Calculated results with some random noise added

Calculations on a substitutional Pt atom in diamond cubic silicon with approximate DFT-HSE06 yield a transition level above valence band (0/-1) of 0.61 eV. Calculations on the Cl-P pair (Cl<sub>C</sub>–P<sub>Si</sub>) in 4H-silicon carbide with approximate DFT-HSE06 (remark: Cl_C–P_Si(+4) may not be converged) yield a transition level above valence band (+4/+3) of -0.22 eV.